Rough figures, taken from calculations and perturbed at random.

Going by approximate HSE06, the Eb for neutral pair from neutral constituents (isolated defects minus complex) for the Sr_{La}-H_{i} associate in hexagonal lanthanum oxide should be 4.61 eV.
In approximate HSE06, the peak energy of the highest guest-atom jump associated with N migration by the vacancy mechanism in ZnSe (F-43m, zinc-blende, on Se's site, paired with a vacancy of Se, charge +1) is about 3.22 eV.
In the approximate HSE06 description of Cl on O's site next to N on O's site in Cu2O (Pn-3m) (remark: Cl_O–N_O(-1) has rearranged away from the named sites; Cl_O–N_O can rearrange into a lower defect), the acceptor level (0/1-) above Ev is 1.6 eV.
Question: For a-Y0.33Si0.67/Si contact sample #4 with Si-site As in the film (site #3, neighbors 3 × Y, 3 × Si), what is the electron barrier height shift in approximate HSE06 + SOC? Answer: 0.4 eV.
Q: What is the approximate r2SCAN+rVV10 with HSE06 band edges conduction band offset of LaOBr with respect to ZrNCl for LaOBr on ZrNCl? A: 2.44 eV.
The predicted 3D migration barrier for F_{i} migration in gallium arsenide (q = -1), using approximate HSE06, is 1.1 eV.
When Mg2SiO4 (100) with a Cr (110) overlayer is treated with approximate r2SCAN+rVV10 with HSE06 band edges, the ΦBn is 2.52 eV.
The value we adopt for the approximate HSE06 Eb for neutral pair from neutral constituents (isolated defects minus complex) of the B_{Si}-P_{C} associate in 4H-silicon carbide (P6_3mc) (remark: B_Si–P_C(0) can rearrange into a lower defect) is about 4.50 eV.
For CaO2 (001) on a hexagonal GaN (10-10) substrate, the valence band offset of CaO2 with respect to GaN at the approximate r2SCAN+rVV10 with HSE06 band edges level of theory is about 0.0 eV.
Note on Mn_{i} migration in θ-alumina (q = 0, unpaired electrons: 3): upper bound on the 3D migration barrier with approximate r2SCAN is 2.63 eV.
The entry for the S_{O}-Ti_{Hf} associate in baddeleyite-type hafnium oxide records the approximate HSE06 transition level (2+/0) below Ec as 3.19 eV.
Turning to Cd substituting for Ga or In at the In0.25Ga0.75As/GaAs(001) interface (1.56×10¹⁴ cm⁻²), the approximate r2SCAN site-energy difference ΔE (In0.25Ga0.75As interior − GaAs interior) amounts to -0.10 eV.
